Surrogate-model predictions for known or invented materials

ML-r2SCAN+rVV10 predicts that C<sub>18</sub>H<sub>21</sub>O<sub>6</sub>P [P1] has a mean electron effective mass of 8.0 electron masses.
ML-r2SCAN+rVV10 gives CsRa<sub>2</sub>YTe<sub>4</sub> [P2<sub>1</sub>/c] a mean electron effective mass of 0.57 electron masses.
ML-r2SCAN predicts that Al<sub>32</sub>PN<sub>31</sub> [P-43m] has a mean electron effective mass of 0.39 electron masses.
ML-r2SCAN predicts that NaGaCr<sub>4</sub>S<sub>8</sub> [F-43m] has a mean electron effective mass of 0.40 electron masses.
ML-r2SCAN predicts that SmCrInFeS<sub>6</sub> [P-1] has a mean electron effective mass of 5.0 electron masses.
ML-r2SCAN gives FeB<sub>31</sub>N<sub>32</sub> [P6/mmm] a mean electron effective mass of 10.2 electron masses.
ML-r2SCAN+U predicts that MgB<sub>2</sub>O(PO<sub>4</sub>)<sub>2</sub> [Pnma] has a mean electron effective mass of 0.56 electron masses.
ML-r2SCAN predicts that Mg4PoSe3 [P-6m2] has a mean electron effective mass of 0.214 electron masses.
ML-r2SCAN+U gives CaMgNi<sub>2</sub>SbO<sub>8</sub> [P1] a mean electron effective mass of 3.9 electron masses.
ML-r2SCAN predicts that Mg<sub>4</sub>ZrS<sub>5</sub> [P6<sub>3</sub>/mmc] has a mean electron effective mass of 0.58 electron masses.
ML-r2SCAN+rVV10 predicts that C<sub>13</sub>H<sub>15</sub>Cl<sub>4</sub>NO<sub>4</sub> [P2<sub>1</sub>] has a mean electron effective mass of 9.4 electron masses.
ML-r2SCAN+rVV10 predicts that C<sub>15</sub>H<sub>19</sub>NO<sub>2</sub>S [P-1] has a mean electron effective mass of 7.1 electron masses.
ML-r2SCAN+U gives CaMnTc2O6 [P42/nmc, tetragonal] a mean electron effective mass of 1.94 electron masses.
ML-r2SCAN predicts that La2W3O12 [C222] has a mean electron effective mass of 1.88 electron masses.
ML-r2SCAN predicts that LaIn<sub>3</sub>SiSO<sub>7</sub> [P-1] has a mean electron effective mass of 0.45 electron masses.
ML-r2SCAN+rVV10 gives Rb2MgSnSe4 [I-42m] a mean electron effective mass of 0.47 electron masses.
ML-r2SCAN+rVV10 gives AgCdTeI [P3m1] a mean electron effective mass of 0.146 electron masses.
ML-r2SCAN+rVV10 predicts that C26H24F6N2O2Pt [P-1] has a mean electron effective mass of 7.7 electron masses.
ML-r2SCAN+rVV10 gives C<sub>12</sub>H<sub>22</sub>CdF<sub>2</sub>N<sub>4</sub>Po<sub>2</sub> [P-1] a mean electron effective mass of 2.9 electron masses.
ML-r2SCAN+U gives Na<sub>3</sub>Fe<sub>8</sub>Co<sub>7</sub>Si<sub>14</sub>O<sub>45</sub> [P2<sub>1</sub>/c] a mean electron effective mass of 14.1 electron masses.
ML-r2SCAN predicts that Zr<sub>6</sub>TeS<sub>17</sub> [Pm] has a mean electron effective mass of 0.79 electron masses.
ML-r2SCAN predicts that Zn2Sb2O7 [P-1] has a mean electron effective mass of 0.263 electron masses.
ML-r2SCAN+rVV10 gives C<sub>6</sub>H<sub>10</sub>Br<sub>2</sub>N<sub>4</sub> [P2<sub>1</sub>/c] a mean electron effective mass of 4.5 electron masses.
ML-r2SCAN gives CaBeSO5 [C2/m] a mean electron effective mass of 0.61 electron masses.
ML-r2SCAN+U gives Ba2CaV2Si4O14 [P1] a mean electron effective mass of 25.6 electron masses.
ML-r2SCAN predicts that Sr2Sn [Fm-3m] has a mean electron effective mass of 0.41 electron masses.
ML-r2SCAN+rVV10 gives N10H14O3Te [Amm2] a mean electron effective mass of 2.8 electron masses.
ML-r2SCAN predicts that CaAg2F4 [C2/m] has a mean electron effective mass of 0.62 electron masses.
ML-r2SCAN+rVV10 predicts that ZnAsS2 [P21/c] has a mean electron effective mass of 0.68 electron masses.
ML-r2SCAN+U predicts that Mg<sub>15</sub>V<sub>2</sub>O<sub>18</sub> [C2] has a mean electron effective mass of 25.3 electron masses.
ML-r2SCAN+rVV10 gives P<sub>10</sub>H<sub>6</sub>CdAs<sub>12</sub> [I4<sub>1</sub>/amd] a mean electron effective mass of 0.91 electron masses.
ML-r2SCAN, without spin-orbit coupling, over all directions gives Cu2MgSiP4 [Pc] a mean electron effective mass of 0.49 electron masses.